Machine-learning estimates, not calculations

Calculations on vacancy-assisted diffusion of substitutional Au on Si sites in 3C-SiC in F-43m, #216 (charge state +1) with ML-DFT (r2SCAN) yield a migration barrier of 4.38 eV.
Calculations on an As–Na defect pair (As_Si–Na_i) in diamond cubic Si with surrogate hybrid DFT (HSE06) yield a binding energy (positive if they attract) (As_Si(+1) + Na_i(+1) → As_Si–Na_i(+2)) of -0.46 eV.
Calculations on a Mo–vacancy defect pair (Mo_Al–V_Al) in 2H-AlN with surrogate hybrid DFT (HSE06) yield a binding energy (positive if they attract) (Mo_Al(+1) + v_Al(0) → Mo_Al–v_Al(+1)) of 2.17 eV.
With ML-hybrid DFT (HSE06), we obtain for a K–Na defect pair (K_i–Na_i) in diamond-cubic Ge in Fd-3m, #227 a binding energy (positive if they attract) (Fermi level at the conduction band's bottom) of 0.04 eV.
Calculations on a C–H defect pair (C_Ca–H_i) in CaF2 in Fm-3m, #225 with estimated hybrid DFT (HSE06) yield a binding energy (positive if they attract) (C_Ca(+2) + H_i(+1) → C_Ca–H_i(+3)) of 0.37 eV.
Calculations on a F–Fe defect pair (F_O–Fe_i) in m-HfO2 with surrogate hybrid DFT (HSE06) (remark: shallow levels aren't counted) yield a transition level above valence band (-1/-3) of 5.69 eV.
With ML-predicted hybrid DFT (HSE06), we obtain for an Al–vacancy defect pair (Al_Zr–V_O) in ordered Hf0.5Zr0.5O2 in Pc, #7 (ordered alloy) (remark: shallow levels aren't counted) a transition level above valence band (+1/0) of 4.22 eV.
With estimated DFT (r2SCAN), we obtain for Ni migration by the interstitial mechanism in ZrO2 in P21/c (monoclinic, charge +3) a migration barrier of 3.32 eV.
With ML-hybrid DFT (HSE06), we obtain for a N–Sr defect pair (N_O–Sr_Ge) in rutile GeO2 (remark: shallow levels aren't counted) a transition level above valence band (+3/+1) of 1.08 eV.
Calculations on Fe on Si's site next to interstitial Na in α-quartz SiO2 in P3221 with ML-estimated hybrid DFT (HSE06) yield a binding energy (positive if they attract) (Fe_Si(-1) + Na_i(-1) → Fe_Si–Na_i(-2)) of 0.2 eV.
With ML-predicted hybrid DFT (HSE06), we obtain for a Sb–Zr defect pair (Sb_W–Zr_W) in 2H-WS2 in P63/mmc, #194 (remark: shallow levels aren't counted) a transition level above valence band (-1/-2) of 0.63 eV.
Calculations on a F–O defect pair (F_Si–O_i) in zinc-blende Si0.5Ge0.5 in F-43m, #216 (ordered alloy) with ML-hybrid DFT (HSE06) yield a binding energy (positive if they attract) (F_Si(+2) + O_i(0) → F_Si–O_i(+2)) of 0.94 eV.
With estimated hybrid DFT (HSE06), we obtain for a C–Y defect pair (C_La–Y_La) in hexagonal La2O3 in P-3m1, #164 a binding energy (positive if they attract) (C_La(-3) + Y_La(0) → C_La–Y_La(-3)) of 0.33 eV.
With ML-predicted hybrid DFT (HSE06), we obtain for Ga on Si's site next to Ga on Si's site in beta-Si3N4 in P63/m (remark: shallow levels aren't counted) a transition level above valence band (-1/-2) of 1.49 eV.
With ML-predicted hybrid DFT (HSE06), we obtain for a Mg–Zn defect pair (Mg_Al–Zn_La) in rhombohedral perovskite LaAlO3 a binding energy (positive if they attract) (Mg_Al(-1) + Zn_La(-3) → Mg_Al–Zn_La(-4)) of -0.23 eV.
Calculations on a Ni–Zn defect pair (Ni_Ga–Zn_Ga) in zinc-blende GaAs with ML-predicted hybrid DFT (HSE06) yield a binding energy (positive if they attract) (Ni_Ga(0) + Zn_Ga(-1) → Ni_Ga–Zn_Ga(-1)) of 0.02 eV.
With surrogate DFT (r2SCAN), we obtain for vacancy-assisted diffusion of substitutional Fe on Au sites in fcc Au in Fm-3m, #225 a migration barrier of 0.63 eV.
Calculations on diffusion of interstitial Ge in zinc-blende ZnTe in F-43m, #216 (charge state 0) with ML-predicted hybrid DFT (HSE06) yield a migration barrier of 0.59 eV.
Calculations on a Mo–Li defect pair (Mo_Zn–Li_i) in zincite (ZnO) with ML-hybrid DFT (HSE06) (remark: shallow levels aren't counted) yield a transition level above valence band (+4/+3) of 0.48 eV.
With ML-estimated hybrid DFT (HSE06), we obtain for a Lu–Se defect pair (Lu_Ga–Se_P) in cubic GaP a binding energy (positive if they attract) (Fermi level at mid-gap) of 0.11 eV.
Calculations on diffusion of interstitial Ag in wurtzite GaN in P63mc, #186 (charge state +1) with surrogate DFT (r2SCAN) yield a migration barrier of 0.78 eV.
With surrogate hybrid DFT (HSE06), we obtain for a P–vacancy defect pair (P_O–V_Ga) in monoclinic Ga2O3 (remark: shallow levels aren't counted) a transition level above valence band (+2/0) of 2.75 eV.
Calculations on diffusion of interstitial Mn in orthorhombic Si2N2O in Cmc21, #36 (charge state +2) with ML-estimated hybrid DFT (HSE06) yield a migration barrier of 0.43 eV.
Calculations on vacancy-assisted diffusion of substitutional Zr on Zn sites in zinc-blende ZnS in F-43m, #216 (charge state -2) with surrogate DFT (r2SCAN) yield a migration barrier of 1.62 eV.